Estimates, from a fitted model

# ML-estimated static dielectric constant ε_s; ML-estimated modulus of rigidity [GPa]; ML-estimated formation enthalpy [eV per atom]
tetragonal BeAs₂ [I4₁22, #98]: 12, 48.7, -0.23
CsHoO₂: 16, 46.1, -3.00
FeSb₂O₆: 12, 81, -1.63
TaGeAlO6: 17, 118, -2.80
PbSn₀.₇₆Ti₀.₂₄O₃: 180, 51, -1.83
Ba₃Nb₁.₈CuSb₀.₂O₉: 32, 66, -2.87
BiCr₀.₁Mn₀.₉O₃: 36, 49.3, -1.68
Ca0.4Sr0.6FeS3 [Pnma]: 16, 25.3, -1.24
chalcopyrite MgP₂Sn: 11, 28.3, -0.42
I₄Se: 7.6, 5.3, 0.03
Sr₂TmNbO₆: 28, 78, -3.44
tetragonal Ag₃MoClO₄ [P4/nmm, #129]: 8, 10.7, -1.11
RbAgSO4 [Fd-3m]: 7.7, 12.7, -1.58
Ca₂MgMoO₆: 20, 77, -2.89
ZrTiRu₂O₈: 33, 82, -2.31
Sr2PdSn2O8 [C2/m]: 11, 47.3, -2.11